{"compound": "MnZr2Zn", "space_group": "Fm-3m", "method": "ML-DFT (r2SCAN)", "absorption of a small sphere in water (700 to 1350 nm) [μm²/μm³]": 5.8}
{"compound": "monoclinic Be3P4Sb2", "space_group": "P21", "method": "ML-r2SCAN+rVV10", "bulk over shear modulus": 1.4}
{"compound": "orthorhombic Bi4Ge2La6N3P3", "space_group": "Cmmm", "method": "ML-DFT (r2SCAN)", "universal anisotropy index": 1.5}
{"compound": "Mg4NiRh3", "space_group": "R-3m", "method": "ML-DFT (r2SCAN)", "absorption of a small sphere in water (700 to 1350 nm) [μm²/μm³]": 5.9}
{"compound": "triclinic CeS4SiTl", "space_group": "P-1", "method": "ML-r2SCAN+rVV10", "gap slope with pressure [meV/GPa]": -31}
{"compound": "Ti4V2NiPd", "space_group": "P-3", "method": "ML-DFT (r2SCAN)", "interband ε2 (5 eV)": 9}
{"compound": "orthorhombic ordered In0.25Ga0.75Te", "space_group": "Pnma", "method": "ML-DFT (r2SCAN)", "r2SCAN gap without the coupling [eV]": 0.9}
{"compound": "cubic BrNb3Ni6O7Si2", "space_group": "Fm-3m", "method": "ML-DFT (r2SCAN)", "absorption of a small sphere in water (700 to 1350 nm) [μm²/μm³]": 6.1}
{"compound": "trigonal Ca9O27Sc2Sn4W3", "space_group": "P-3m1", "method": "ML-DFT (r2SCAN)", "hole polaron binding [meV]": 232}
{"compound": "orthorhombic BaNaPS4", "space_group": "Pnma", "method": "ML-r2SCAN+rVV10", "widest phonon gap [cm-1]": 137}
{"compound": "rhombohedral AlHgSbTe", "space_group": "R3m", "method": "ML-r2SCAN+rVV10 shifted to the HSE06 gap", "direct absorption at 589 nm [per μm]": 10}
{"compound": "orthorhombic LiMnPd2", "space_group": "Pmmm", "method": "ML-DFT (r2SCAN)", "rms Fermi velocity [×10⁵ m/s]": 6.9}